Learned estimates of DFT results for known or invented materials (not simulated directly):

a-SrSnO₃/GaN was studied in ML-r²SCAN with hybrid band edges (remark: a learned potential made the glass; this method failed a lab check), where its electron barrier equals -0.02 eV.

Within ML-r²SCAN+rVV10, Sr₂SeO (No. 160) is found to have a hole mass of 1.20 m_e.

amorphous Al62Zr25Ta13 oxide was studied in ML-r²SCAN+rVV10 (remark: a learned potential made the glass), where its formation energy equals -3.30 eV/atom.

cubic GaAs(110)/tetragonal MnF₂(100), lattice match 2 was studied in ML-r²SCAN+rVV10 (remark: this method failed a lab check), where its work of separation equals 0.50 J/m².

Within ML-r2SCAN, BaCaZn₂Si₂ (No. 164) is found to have an energy of formation of -0.51 eV per atom.

glassy Si₂₅.₅B₁₀Sn₁.₅O₅₁N₁₂ was studied in ML-r²SCAN+rVV10 (remark: a learned potential made the glass), where its formation energy equals -2.40 eV/atom.

Within ML-r²SCAN+rVV10 with HSE06 band edges, the delafossite-structured CuAlO₂(01−12)–Ru(0001) interface is found to have an electron barrier of 1.85 eV.

Mn(OH)2·H2O (P31c) was studied in ML-r2SCAN, where its electronic permittivity equals 2.71.